Estimated by a model fitted to DFT

Cu3Au-type NbIr<sub>3</sub>(110) on top of cubic MgAg(110)
functional: ML-predicted r²SCAN+rVV10
ideal work of separation: 3.8 J/m^2

B2 SmRh(100) on top of monoclinic HfZrO<sub>4</sub>(001) [ferroelectric hafnia (100)]
functional: ML-predicted r²SCAN+rVV10
remark: this method failed a lab check: work of separation
ideal work of separation: 2.49 J/m^2

Sb(0001)/trigonal boria-structured B<sub>2</sub>O<sub>3</sub>(01−11)
functional: ML-predicted r²SCAN+rVV10
remark: this method failed a lab check: a work of adhesion's change between two substrates
ideal work of separation: 0.19 J/m^2

Pm-3n Mo3Ge(100) on P63/mmc SrIn2P2(0001)
functional: ML-predicted r²SCAN+rVV10
remark: this method failed a lab check: work of separation
ideal work of separation: 2.8 J/m^2

B2 TbZn(111) on top of tetragonal Ta<sub>5</sub>Ge<sub>3</sub>(110)
functional: ML-predicted r²SCAN+rVV10
ideal work of separation: 3.38 J/m^2

orthorhombic Pt<sub>2</sub>Ge<sub>3</sub>(001) on top of tetragonal Sr<sub>4</sub>As<sub>2</sub>O(001)
functional: ML-predicted r²SCAN+rVV10
remark: this method failed a lab check: work of separation
ideal work of separation: 1.27 J/m^2

P21212 Pd7Se4(010) on P-3m1 Pr2O2Se(0001)
functional: ML-predicted r²SCAN+rVV10
remark: this method failed a lab check: work of separation
ideal work of separation: 1.11 J/m^2

orthorhombic IrSi(010) on top of hexagonal NbN(10-11)
functional: ML-predicted r²SCAN+rVV10
ideal work of separation: 3.84 J/m^2

orthorhombic CaTi<sub>2</sub>O<sub>4</sub>(010) on top of cubic La(100)
functional: ML-predicted r²SCAN+rVV10
ideal work of separation: 2.13 J/m^2

tetragonal NbAs(001) on top of cubic PtAl(111)
functional: ML-predicted r²SCAN+rVV10
ideal work of separation: 4.19 J/m^2

orthorhombic Cu<sub>2</sub>GeTe<sub>3</sub>(010) on top of monoclinic HfS<sub>3</sub>(001)
functional: ML-predicted r²SCAN+rVV10
remark: this method failed a lab check: work of separation
ideal work of separation: 0.24 J/m^2

P6/mmm YSi2(11-20) on P-6m2 MoC(10-10)
functional: ML-predicted r²SCAN+rVV10
ideal work of separation: 2.72 J/m^2

cubic TmAu(110) on top of t-HfO<sub>2</sub>(001)
functional: ML-predicted r²SCAN+rVV10
remark: this method failed a lab check: work of separation
ideal work of separation: 1.82 J/m^2

α-Ga(001) on top of CrSi2-type TaGe<sub>2</sub>(0001)
functional: ML-predicted r²SCAN+rVV10
ideal work of separation: 2.05 J/m^2

C11b TaNi<sub>2</sub>(001) on top of cubic InSb(100)
functional: ML-predicted r²SCAN+rVV10
remark: this method failed a lab check: work of separation
ideal work of separation: 2.48 J/m^2

hexagonal Co(10-10) on top of orthorhombic NdBO<sub>3</sub>(100)
functional: ML-predicted r²SCAN+rVV10
remark: this method failed a lab check: work of separation
ideal work of separation: 1.42 J/m^2

orthorhombic GaO<sub>2</sub>H(100) on top of orthorhombic PbCl<sub>2</sub>(100)
functional: ML-predicted r²SCAN+rVV10
ideal work of separation: 0.43 J/m^2

tetragonal TaP(103) on top of NaCl-type NaI(110)
functional: ML-predicted r²SCAN+rVV10
remark: this method failed a lab check: work of separation
ideal work of separation: 0.36 J/m^2

orthorhombic Sn<sub>2</sub>S<sub>3</sub>(001) on top of orthorhombic Si<sub>2</sub>CN<sub>4</sub>(100)
functional: ML-predicted r²SCAN+rVV10
ideal work of separation: 0.64 J/m^2

orthorhombic Pd<sub>3</sub>B(001) on top of bcc Cs(110)
functional: ML-predicted r²SCAN+rVV10
ideal work of separation: 1.24 J/m^2

hexagonal La(0001) on top of cubic ThN(100)
functional: ML-predicted r²SCAN+rVV10
ideal work of separation: 1.97 J/m^2

hexagonal Co(0001) on top of orthorhombic BaZnF<sub>4</sub>(010)
functional: ML-predicted r²SCAN+rVV10
remark: this method failed a lab check: work of separation
ideal work of separation: 0.44 J/m^2

cubic InAs(110) on top of high-temperature BaSiO<sub>3</sub>(001)
functional: ML-predicted r²SCAN+rVV10
ideal work of separation: 0.41 J/m^2

tetragonal TiAlN<sub>2</sub>(110) [rock salt (100)] on top of cubic PbTiO<sub>3</sub>(110)
functional: ML-predicted r²SCAN+rVV10
remark: this method failed a lab check: work of separation
ideal work of separation: 1.57 J/m^2

orthorhombic CuSbS<sub>2</sub>(001) on top of rhombohedral Cs<sub>2</sub>O(0001)
functional: ML-predicted r²SCAN+rVV10
ideal work of separation: 0.51 J/m^2

L12 ScRh<sub>3</sub>(110) on top of body-centered cubic Ta(110)
functional: ML-predicted r²SCAN+rVV10
ideal work of separation: 5.45 J/m^2

P63/mmc Mg(10-11) on F-43m BN(110)
functional: ML-predicted r²SCAN+rVV10
remark: this method failed a lab check: work of separation
ideal work of separation: 0.98 J/m^2

Fd-3m LaPt2(110) on Pm-3m CoAl(110)
functional: ML-predicted r²SCAN+rVV10
ideal work of separation: 3.25 J/m^2

body-centered cubic Nb(110) on top of hexagonal Re(10-11)
functional: ML-predicted r²SCAN+rVV10
ideal work of separation: 5.81 J/m^2

Pca21 ZrO2(110) on I4/mmm Sr4As2O(001)
functional: ML-predicted r²SCAN+rVV10
ideal work of separation: 1.82 J/m^2

cubic HfRu(111) on top of cubic Co<sub>2</sub>MnSi(111)
functional: ML-predicted r²SCAN+rVV10
ideal work of separation: 4.4 J/m^2

tetragonal TiAl(110) on top of orthorhombic LaAsTe(001)
functional: ML-predicted r²SCAN+rVV10
remark: this method failed a lab check: work of separation
ideal work of separation: 1.5 J/m^2